Estimates, from a fitted model

For each compound: ML-estimated band gap [eV]; ML-estimated Debye temperature [kelvin]; ML-estimated atomic volume [Å³]; ML-estimated formation enthalpy [eV atom⁻¹]
hexagonal H$_{1.98}$Cl$_{0.02}$ [P6$_3$/mmc], 13.61, 126, 13.57, 0.04
Pr1.96Nd0.04MgTiO6, 3.69, 497, 12.08, -3.55
Fe$_5$IO$_7$, 1.79, 384, 12.97, -1.52
Al$_{0.36}$Mn$_{0.64}$N, 1.60, 634, 10.11, -0.83
Bi$_2$S$_{0.39}$Se$_{2.61}$, 0.38, 181, 28.0, -0.30
SbRhC, 0.85, 353, 15.29, 0.16
Ag$_3$Sb$_{0.8}$As$_{0.2}$Se$_3$, 1.69, 118, 23.9, -0.17
GaAs$_{0.9}$N$_{0.1}$, 1.13, 346, 21.4, -0.38
Lu$_{0.2}$Dy$_{0.8}$VO$_4$, 3.65, 413, 13.35, -3.17
Al$_{0.68}$Sb$_{1.32}$Te$_{0.03}$, 0.78, 237, 27.0, -0.19
Nb$_{0.95}$Ta$_{0.05}$Cl$_5$, 2.63, 167, 26.6, -1.38
Cs5Ce(PSe3)4, 2.09, 133, 33.7, -1.04
NdCd$_3$CoO$_6$, 1.86, 327, 12.89, -1.85
EuSeO, 1.19, 255, 19.05, -2.52
Na$_2$ZnGe$_3$Se$_8$, 2.39, 186, 26.3, -0.64
Y$_4$GaSb$_{0.7}$Er$_{0.3}$S$_9$, 2.24, 304, 22.0, -1.87
Ba1.724Sr0.04H2.529I, 3.08, 204, 24.3, -1.10
Nd$_{11}$CuMo$_3$Cl$_9$O$_{22}$, 2.50, 339, 15.74, -3.02
Cu$_2$ZnSn$_{0.6}$Si$_{0.4}$S$_4$, 1.89, 324, 19.23, -0.63
La$_2$Mg$_3$O$_6$, 5.50, 508, 12.56, -3.35
Ag2PdI0.1Cl3.9, 1.92, 138, 23.6, -0.64
Al$_{0.8}$In$_{0.2}$P, 2.41, 451, 21.4, -0.69
La$_2$Ta$_3$InFe$_2$O$_{15}$, 2.50, 423, 12.35, -2.87
LiBaVO$_4$, 3.65, 352, 14.53, -2.85
Bi$_4$Ba$_7$Se$_{13}$, 1.04, 184, 32.4, -1.46
HgCr1.95Ir0.05S4, 1.31, 240, 19.05, -0.74
KLiAlInO4, 4.55, 460, 12.84, -2.45
scandium iodide, 2.76, 134, 38.3, -1.40
Ta$_{0.5}$Hf$_{0.26}$N$_{0.5}$O$_{1.74}$, 2.96, 382, 12.94, -2.56
FeI$_2$O$_6$, 2.31, 261, 14.55, -0.69
Li$_2$In$_{1.88}$Ga$_{0.12}$GeS$_6$, 3.41, 272, 22.4, -0.92
Br$_4$C$_6$Hg$_4$N$_6$S$_6$Zn, 3.22, 147, 22.6, 0.00